Throughout this document, values are a machine-learned model's estimates of what the named functional would produce, not calculations or measurements. Some random noise has been added.

In the ML-estimated hybrid DFT (HSE06) description of the niobium–tungsten complex (Nb<sub>Al</sub>–W<sub>Al</sub>) in θ-aluminum oxide (No. 12), the E<sub>b</sub> (neutral defects, energy cost of separating the pair) is 1.5 eV.
For a missing Ge atom neighboring substitutional Pt on the Ge site in zinc-blende SiGe (alloy with ordered site occupancy), ML-estimated hybrid DFT (HSE06) gives the binding energy (positive if they attract) (between neutral defects) as 1.6 eV.
The ML-estimated hybrid DFT (HSE06) defect-pair binding energy (all species neutral, positive for attraction) for a single nitrogen atom replacing S paired with an adsorbed platinum atom at nearest-neighbour distance in MoS2 monolayer is 2.37 eV.
This section concerns the interface between Pb(001) and Ti2N(111) containing sulfur at a dose of 1.2e15 cm^-2 (remark: not checked against measurements), whose work of separation after relaxation in ML-estimated DFT (r2SCAN) is about 0.5 J m⁻².
Question: For the Pt(001)/PtCoO2(11-20) stack with carbon at 0.45 monolayer coverage between the layers (remark: this method has passed no lab check, and failed one on pairs that react), what is the film-substrate work of separation (including relaxation, with the impurity remaining on the surface where it is more stable) in ML-estimated r2SCAN+rVV10? Answer: about 2.0 J m⁻².
Q: What is the ML-estimated hybrid DFT (HSE06) binding energy (neutral defects, isolated defects minus complex) for the hydrogen-sulfur pair (H_i–S_Si) in zinc blende SiGe (ordered alloy phase)? A: about 1.8 eV.
